Machine-learning estimates, not calculations

[ML-HSE06] bixbyite Y2O3, Li at a site normally held by Y and the C_Y substitutional defect on neighbouring sites (remark: shallow levels aren't counted): E_C − ε(0/-1) = 4.17 eV